According to ML-DFT (r2SCAN), PtRh3Hf2 (Cmcm) has a ΔEf with SOC of -0.97 eV per atom.
At the ML-DFT (r2SCAN) level, PtYAsO6 (P312) shows a hydrostatic d coefficient magnitude of 0.00 pC/N.